Q: What does ML-r2SCAN give for HfTi₃As₄ [No. 156]?
A: The formation energy per atom is -1.09 eV atom⁻¹.